crystal & symmetry & theory & ΔEf [eV atom⁻¹] \\
\hline
NiIr₃Sb₁₂ & #148 & ML-r²SCAN & -0.3 \\
AgPb2Ta3O10 & Cm & ML-HSEsol & -2.3 \\
Cu3Ni2Mo & P63/mmc & ML-r²SCAN & 0.1 \\
C₁₂H₈Br₂S & #7 & ML-r2SCAN+rVV10 & 0.1 \\